Neural-network predictions for possibly hypothetical materials.

crystal; space group; functional; result
praseodymium gallium oxide (PrGaO3); #221; ML-r2SCAN; below-gap reflectance 0.139
silver bismuth ruthenium oxide (AgBi2RuO8); #65; ML-r2SCAN; C11 317 GPa
HfK2GeTe4; #10; ML-r²SCAN+rVV10 shifted to the HSE06 gap; birefringence at a wavelength of 589 nm 1.25
ThFTeI; #160; ML-r²SCAN+rVV10; hole effective mass along the c axis 4.8 m0